YB$_{2}$O$_{4}$I (P$\bar{1}$) by ML-r2SCAN shifted to the HSE06 gap => Abbe value 33.1